Output of a DFT surrogate.

Calculations on Ta3Ti3V2W (P2_1/c, #14) with ML-DFT (r2SCAN) yield a spin polarization of the current of 3 %.